# Learned estimates of DFT results for possibly hypothetical materials

TaMn4Si4W3 [P4/mmm, tetragonal]; ML-r2SCAN; plasma frequency ω_p: 2.5 eV